Rough figures, taken from calculations and perturbed at random

crystal, symmetry, system, method, remark, result
Si2N2O, Cmc21, F on O's site next to P on Si's site, approximate HSE06, the host may rearrange around F_O(0), neutral-state association energy 4.09 eV
ZnO, -, "Zn-site Cd with an adjacent Zn vacancy in the -2 charge state, wurtzite", approximate HSE06, -, migration barrier (in all three dimensions) 0.84 eV
YOF, R-3m, "As on interstitial sites with charge -1, rhombohedral", approximate r2SCAN, "The lowest form's or the saddle's largest moves, in the smaller cell and then in HSE06, add up to over 0.8 Å, so HSE06's value is less sure", kinetic barrier to long-range diffusion (in all three dimensions) 1.29 eV
wurtzite AlN, -, S on N's site next to Zr on Al's site, approximate HSE06, -, fixed-charge binding energy (q = 0) 1.41 eV
"Hf0.5Zr0.5O2 in hafnia's polar orthorhombic form, with Hf and Zr in alternate (001) planes", -, complex of La on the Zr site and Si at a Hf site, approximate HSE06, -, binding energy with pair and constituents neutral 0.85 eV
monoclinic ZrO2, P21/c, La-on-Zr substitution directly beside one F atom in place of a host O atom, approximate HSE06, the host may rearrange around F_O–La_Zr(+2); the host may rearrange around La_Zr(+1), complex binding energy for total charge +2 0.78 eV
ferroelectric orthorhombic HfO2, -, magnesium replacing a hafnium atom beside aluminum replacing a hafnium atom, approximate HSE06, the host may rearrange around Al_Hf–Mg_Hf(-1); the host may rearrange around Mg_Hf(0), fixed-charge binding energy (q = -1) 1.18 eV
α-quartz SiO2, -, complex of Zr in place of one Si atom and an O atom at an interstitial site, approximate HSE06, -, +2/+1 level relative to the VBM 0.62 eV